Machine-learning estimates, not calculations

{"compound": "monoclinic HfO2", "system": "Se_O-O_i complex", "method": "surrogate HSE06", "remark": "shallow levels aren't counted", "0/-2 level relative to the VBM [eV]": 3.05}